These calculated values have been blurred a little, so none is exact

When N on O's site next to N on O's site in polar orthorhombic HfO2 is calculated with approximate HSE06, the binding energy (positive if they attract) (N_O(+1) + N_O(+1) → N_O–N_O(+2)) is 3.04 eV.

We ran approximate HSE06 on a complex of the Mg-on-Al substitution and N occupying one O site at nearest-neighbour separation in α-Al2O3 (remark: Mg_Al–N_O(-2) is lower with its parts further apart) and found that its binding energy when E_F lies at the conduction band's bottom is -1.13 eV.